However they are worded, all statements below give machine-learned estimates of the named method's results, not calculations or measurements. Some random noise has been added.

Based on surrogate HSE06, the overall binding energy for the BeMg3V complex in diamond cubic Si (remark: all defects neutral) is estimated at about 6.1 eV.
Evaluating the relaxed adhesion energy (work per area to split the interface, minimized over which surface keeps the impurity) for Pt (111) deposited over 4.3 nitrogen atoms per square nanometre on VN (001) (remark: this method has passed no lab check, and failed one on pairs that react) with surrogate r2SCAN+rVV10 gives about 2.1 J m⁻².
Going by surrogate r2SCAN, the segregation energy for a substitutional nitrogen atom where Mo3Ge meets Ge (100) (remark: an idealized interface) should be -2.04 eV.
Going by surrogate HSE06, the binding energy (positive if they attract) (between neutral defects) for S on O's site next to interstitial Ag in cubic Y2O3 (Ia-3) should be 0.7 eV.
Surrogate r2SCAN minimum segregation energy (interface minus semiconductor interior, at the most favourable site) for the N_i defect placed at the TiB2-on-Si (111) interface (remark: an idealized interface): about -2.29 eV.
Going by surrogate r2SCAN+rVV10, the work of separation (relaxed, with the impurity staying on whichever surface gives the lower energy) for Zn (0001) on W-ended WC (0001) with 7.8 atoms of zirconium per square nanometre between them (remark: this method has passed no lab check, and failed one on pairs that react) should be 2.7 J m⁻².
Question: For a Sc_{N}-S_{i} pair in orthorhombic Si2N2O (Cmc21), what is the E_bind for neutral defects (> 0 is attractive) in surrogate HSE06? Answer: 4.4 eV.
For the pair binding energy (> 0 is attractive) for neutral pair from neutral constituents of As on Sn's site next to Ta on Sn's site in rutile SnO2 (P42/mnm), surrogate HSE06 yields about 0.5 eV.
Here the relaxed separation work for a layer of Au (001) on a substrate of B-ended NbB2 (0001) with 12.0 atoms/nm² of oxygen sandwiched between them (remark: not checked against measurements) is given by surrogate r2SCAN as 0.06 J m⁻².
Based on surrogate HSE06, the E_bind (positive means attraction) for neutral pair from neutral constituents for Br on Si's site next to Zn on Ge's site in zinc-blende SiGe (F-43m, an ordered alloy) is estimated at 2.50 eV.
With surrogate r2SCAN, the relaxed film-substrate work of separation for the NiAl (110)/Y-ended YB2 (11-21) interface after the addition of 0.21 ML of fluorine (remark: not checked against measurements) is 1.0 J m⁻².
For Pd$_{Mo}$–Sc$_{i}$ in 2H-MoS$_{2}$ (P6$_{3}$/mmc), the surrogate HSE06 binding energy (positive if they attract) (between neutral defects) is 1.98 eV.
The pairing energy (energy released on pairing) for neutral defects obtained with surrogate HSE06 for a vacancy of Ce next to Si on Ce's site in ceria (CeO2) (Fm-3m) is 2.38 eV.
Based on surrogate HSE06, the binding energy (> 0 is attractive) for neutral defects for the Zn-Zn pair (Znᵢ–Zn(Ge)) in diamond-cubic germanium is estimated at 1.9 eV.
The binding energy (positive if they attract) (between neutral defects) that surrogate HSE06 assigns to a defect pair of H in an interstitial position and a substitutional Au atom in Ge is 0.8 eV.
For a system consisting of an interface holding 9.2 atoms/nm² of fluorine between Pb (001) and WSi2 (110) (remark: not checked against measurements), the surrogate r2SCAN impurity-modified work of separation is about 0.71 J m⁻².
Using surrogate r2SCAN, we find that the relaxed film-substrate work of separation for Na (110) on baddeleyite-structured ZrO2 (111) with 5.1 atoms/nm² of magnesium where the two meet (remark: not checked against measurements) is 0.6 J m⁻².
The interfacial dopant segregation energy obtained with surrogate r2SCAN for one tantalum atom in an interstitial position at the junction of Li and SiGe (100) (remark: an idealized interface) is -2.1 eV.
